Approximate values from a learned model for possibly hypothetical materials (not simulated directly)

ML-r²SCAN gives MgRa2Si2O7 in P-42_1m (at 300 kelvin) an isotopically pure lattice thermal conductivity of 3.2 W/(m K).

ML-r2SCAN+rVV10 predicts that praseodymium pentaphosphide in P2_1/m has a mean lattice thermal conductivity with one isotope of each element at 300 K by the Boltzmann equation in r2SCAN of 6 W/(m K).

ML-r²SCAN gives lithium beryllium silicate in Pmn2_1 (at 300 kelvin) an isotopically pure lattice thermal conductivity of 30 W/(m K).

ML-r2SCAN+rVV10 predicts that Ba6Ca2Th3Ge2N12 in Cc has a mean lattice thermal conductivity with one isotope of each element at 300 K by the Boltzmann equation in r2SCAN of 1.5 W/(m K).

ML-r2SCAN+rVV10 predicts that AuBaSiSe3 in Cc has a mean lattice thermal conductivity with one isotope of each element at 300 K by the Boltzmann equation in r2SCAN of 0.5 W/(m K).

ML-r²SCAN gives Ge12TeSe3S8 in Pmm2 a mean lattice thermal conductivity with one isotope of each element at 300 K by the Boltzmann equation in r2SCAN of 2.7 W/(m K).

ML-r²SCAN gives Ca2TeO in P4/mmm (at 300 kelvin) an isotopically pure lattice thermal conductivity of 5 W/(m K).

ML-r2SCAN+U predicts that W3MoNi4S16 in P-1 (at 300 kelvin) has an isotopically pure lattice thermal conductivity of 9 W/(m K).

ML-r²SCAN predicts that Y2SiTe in I-42d has a mean lattice thermal conductivity with one isotope of each element at 300 K by the Boltzmann equation in r2SCAN of 7 W/(m K).

ML-r2SCAN+rVV10 gives GaRbP4 in Pnma (temperature: 300) a mean lattice thermal conductivity with one isotope of each element at 300 K by the Boltzmann equation in r2SCAN of 4 W/(m K).

ML-r2SCAN+U predicts that quadruple perovskite Fe4Cu3NdO12 (at 300 kelvin) has an isotopically pure lattice thermal conductivity of 11 W/(m K).

ML-r²SCAN predicts that TiSn3O8 in Cmmm has a mean lattice thermal conductivity with one isotope of each element at 300 K by the Boltzmann equation in r2SCAN of 24 W/(m K).

ML-r2SCAN+rVV10 predicts that SnCdRb2Te4 in I-42m has a mean lattice thermal conductivity with one isotope of each element at 300 K by the Boltzmann equation in r2SCAN of 1.0 W/(m K).

ML-r2SCAN+U predicts that FeSb(PO4)2 in Fmm2 (at 300 K) has an isotopically pure lattice thermal conductivity of 1.9 W/(m K).

ML-r²SCAN gives BBiO3 in R-3 (at 300 kelvin) an isotopically pure lattice thermal conductivity of 3.1 W/(m K).

ML-r²SCAN gives SrCa2WN4 in Pbca a mean lattice thermal conductivity with one isotope of each element at 300 K by the Boltzmann equation in r2SCAN of 2.0 W/(m K).

ML-r²SCAN predicts that MoHoO4F in P2_1/c (at 300 kelvin) has an isotopically pure lattice thermal conductivity of 2.6 W/(m K).

ML-r²SCAN gives UBa3O6 in R-3 a mean lattice thermal conductivity with one isotope of each element at 300 K by the Boltzmann equation in r2SCAN of 3 W/(m K).

ML-r2SCAN+rVV10 predicts that SnGaNaAs2 in R3m (temperature: 300) has a mean lattice thermal conductivity with one isotope of each element at 300 K by the Boltzmann equation in r2SCAN of 4 W/(m K).

ML-r2SCAN+rVV10 predicts that BiLiO2 in P4/nmm (at 300 kelvin) has an isotopically pure lattice thermal conductivity of 6 W/(m K).

ML-r²SCAN predicts that ZnLi3NaTeO6 in C2 (at 300 kelvin) has an isotopically pure lattice thermal conductivity of 3.1 W/(m K).

ML-r²SCAN gives C10H20N2O8 in Pc a mean lattice thermal conductivity with one isotope of each element at 300 K by the Boltzmann equation in r2SCAN of 1.5 W/(m K).

ML-r²SCAN gives SnScAgSeS2 in Cmcm a mean lattice thermal conductivity with one isotope of each element at 300 K by the Boltzmann equation in r2SCAN of 1.0 W/(m K).

ML-r2SCAN+rVV10 gives AlZnAsS in R3m (temperature: 300) a mean lattice thermal conductivity with one isotope of each element at 300 K by the Boltzmann equation in r2SCAN of 19 W/(m K).

ML-r²SCAN predicts that LiCs2PO4 in Pnma (at 300 kelvin) has an isotopically pure lattice thermal conductivity of 0.8 W/(m K).

ML-r2SCAN+rVV10 gives Bi13Zn24Ba3Sb39 in P2_13 (temperature: 300) a mean lattice thermal conductivity with one isotope of each element at 300 K by the Boltzmann equation in r2SCAN of 1.2 W/(m K).

ML-r²SCAN gives YGePO6 in P-31c a mean lattice thermal conductivity with one isotope of each element at 300 K by the Boltzmann equation in r2SCAN of 14 W/(m K).

ML-r²SCAN gives Bi4FeCuSe8 in F-43m (at 300 kelvin) an isotopically pure lattice thermal conductivity of 1.2 W/(m K).

ML-r2SCAN+rVV10 predicts that Sn2Ca2AsP3 in Pnma has a mean lattice thermal conductivity with one isotope of each element at 300 K by the Boltzmann equation in r2SCAN of 2.8 W/(m K).

ML-r2SCAN+rVV10 gives Ga4SnSb2Se in I-42m a mean lattice thermal conductivity with one isotope of each element at 300 K by the Boltzmann equation in r2SCAN of 10 W/(m K).

ML-r2SCAN+U predicts that SrTi2Mn3Se2O14 in P21/c (at 300 K) has an isotopically pure lattice thermal conductivity of 1.7 W/(m K).

ML-r2SCAN+rVV10 gives Y2Li2SrBr10 in I4/m (at 300 kelvin) an isotopically pure lattice thermal conductivity of 0.6 W/(m K).